## interface of NaNbxSb1−xO3 (x = 0.25) with KxNa1−xSbO3 (x = 0.5), coherently strained to (001)-oriented SrTiO3
an ML model of a dielectric-dependent hybrid+SOC results
remark: this method failed a lab check
ΔEc (K0.5Na0.5SbO3 relative to NaNb0.25Sb0.75O3): -1.87 eV

## interface of β-Al0.5In0.25Ga1.25O3 with β-(AlxGa1−x)2O3 (x = 0.625), coherently strained to (−201)-oriented β-Al0.5Ga1.5O3
an ML model of a dielectric-dependent hybrid+SOC results
remark: this method failed a lab check
ΔEc (β-Al1.25Ga0.75O3 relative to β-Al0.5In0.25Ga1.25O3): 0.80 eV

## interface of SrHfO3 with LaScxY1−xO3 (x = 0.25), coherently strained to (001)-oriented BaHf0.75Ti0.25O3
an ML model of a dielectric-dependent hybrid+SOC results
remark: this method failed a lab check
ΔEc (LaSc0.25Y0.75O3 relative to SrHfO3): 0.78 eV

## interface of β-(AlxGa1−x)2O3 (x = 0.375) with β-Al0.75In0.5Ga0.75O3, coherently strained to (−201)-oriented β-AlIn0.25Ga0.75O3
an ML model of a dielectric-dependent hybrid+SOC results
remark: this method failed a lab check
ΔEc (β-Al0.75In0.5Ga0.75O3 relative to β-Al0.75Ga1.25O3): -0.39 eV

## interface of BiScO3 with SrTiO3, coherently strained to (001)-oriented Sr0.5Pb0.5ZrO3
an ML model of a dielectric-dependent hybrid+SOC results
remark: this method failed a lab check
ΔEc (SrTiO3 relative to BiScO3): -0.49 eV

## LaScO3/BaZr0.5Sn0.5O3 on NaSbO3(001)
an ML model of a dielectric-dependent hybrid+SOC results
remark: this method failed a lab check
ΔEc (BaZr0.5Sn0.5O3 relative to LaScO3): -0.02 eV

## interface of BaTiO3 with LaGaO3, coherently strained to (001)-oriented Ba0.5Sr0.5Sn0.25Ge0.75O3
an ML model of a dielectric-dependent hybrid+SOC results
remark: this method failed a lab check
ΔEc (LaGaO3 relative to BaTiO3): 2.16 eV

## interface of β-(AlxGa1−x)2O3 (x = 0.375) with β-Al0.5In0.25Ga1.25O3, coherently strained to (010)-oriented β-Al0.75In0.5Ga0.75O3
an ML model of a dielectric-dependent hybrid+SOC results
remark: this method failed a lab check
ΔEc (β-Al0.5In0.25Ga1.25O3 relative to β-Al0.75Ga1.25O3): -0.48 eV

## interface of SrSnxTi1−xO3 (x = 0.25) with LaScO3, coherently strained to (001)-oriented SrSnO3
an ML model of a dielectric-dependent hybrid+SOC results
remark: this method failed a lab check
ΔEc (LaScO3 relative to SrSn0.25Ti0.75O3): 2.44 eV

## interface of β-(AlxIn1−x)2O3 (x = 0.75) with β-(AlxGa1−x)2O3 (x = 0.25), coherently strained to (−201)-oriented β-AlIn0.25Ga0.75O3
an ML model of a dielectric-dependent hybrid+SOC results
remark: this method failed a lab check
ΔEc (β-Al0.5Ga1.5O3 relative to β-Al1.5In0.5O3): -0.65 eV

## β-In0.25Ga1.75O3/β-Al0.25In0.5Ga1.25O3 on β-Al0.25Ga1.75O3(001)
an ML model of a dielectric-dependent hybrid+SOC results
remark: this method failed a lab check
ΔEc (β-Al0.25In0.5Ga1.25O3 relative to β-In0.25Ga1.75O3): -0.04 eV

## β-Ga2O3/β-Al0.5In0.5GaO3 on β-Al1.25Ga0.75O3(010)
an ML model of a dielectric-dependent hybrid+SOC results
remark: this method failed a lab check
ΔEc (β-Al0.5In0.5GaO3 relative to β-Ga2O3): -0.20 eV